# ML estimates for known or invented materials

We ran ML-r2SCAN+rVV10 and r2SCAN on orthorhombic CuRbSiTe$_{2}$Se [C222$_{1}$] and found that its binding energy of the hole polaron is 26.5 meV.
We ran ML-r2SCAN+rVV10 and r2SCAN on cubic NbNa$_{3}$S$_{4}$ [I$\bar{4}$3m] and found that its binding energy of the hole polaron is 101 meV.